Learned estimates of DFT results for real and hypothetical materials (not first-principles results).

| crystal | space group | method | remark | result |
|---|---|---|---|---|
| a-HfAlON (34.8 at.% Hf, 4.3 at.% Al, 30.4 at.% O and 30.4 at.% N) | - | ML-r²SCAN+rVV10 | a learned potential made the glass | density (d) 9.56 g/cm³ |
| monolayer SnSe2 on CuZn(110) | - | ML-r²SCAN+rVV10 | - | unrelaxed interfacial cleavage energy 3.77 J/m2 |
| InAs(110)–HfMo2 interface | - | ML-r2SCAN meta-GGA | - | interface energy per unit area 0.45 J/m2 |
| monoclinic InMg11PTe15Zn4 | Cm | ML-HSEsol | - | enthalpy of formation -0.84 eV per atom |
| GaAs–Ge0.875Sn0.125 heterointerface grown on In0.875Al0.125P(001) | - | ML-HSE06 + SOC | this method failed a lab check | valence-band offset (GaAs minus Ge0.875Sn0.125) -0.51 eV |
| orthorhombic F5RbTi | Immm | ML-r2SCAN meta-GGA | - | hole effective mass mh* 6.7 m0 |
| Ca(111)/Sr-terminated SrHfO3(101) interface | - | ML-r²SCAN+rVV10 with HSE06 band edges | - | ΦBn 1.22 eV |
| orthorhombic CrN3Rb3(110) surface | Cmcm | ML-r2SCAN meta-GGA | - | valence band maximum below the vacuum level 1.79 eV |
| cubic In2Lu3O12Y3 | Ia-3 | ML-r2SCAN meta-GGA | - | G-modulus 66 GPa |
| rhombohedral BLi3P4Sr3 | R3m | ML-r2SCAN meta-GGA | - | K0 46.2 GPa |
| Re3Ir/amorphous HfO2 gate stack | - | ML-r2SCAN meta-GGA | a learned potential made the glass; this method failed a lab check | eWF 4.27 eV |
| Cd(0001)/Ta-terminated ε-TaN-structured TaN(0001) interface | - | ML-r²SCAN+rVV10 | this method failed a lab check | work of separation (WoS) 3.26 J/m2 |
| H-terminated diamond(110)–NbCr2 interface | - | ML-r²SCAN with HSE06 band edges | this method failed a lab check | ΦBn 4.51 eV |
| Fm-3m ZrC(100) on P4/nmm LaOCl(001) | - | ML-r²SCAN+rVV10 | this method failed a lab check | work of interfacial separation 0.38 J/m2 |
| trigonal GaGe3Nb5Sb2V3(01-12) surface | P-3m1 | ML-r2SCAN meta-GGA | - | electron work function 4.29 eV |
| tetragonal As4Ga2MgSi | I-42m | ML-r²SCAN+rVV10 | - | isotopically pure average lattice thermal conductivity at 300 K (r2SCAN, BTE) 21.8 W m-1 K-1 |